Calculated results with some random noise added

Crystal; Case; Theory; Binding energy for all-neutral constituents [eV]
zinc-blende ZnS; Al_Zn-Al_Zn pair; approximate HSE06; -0.35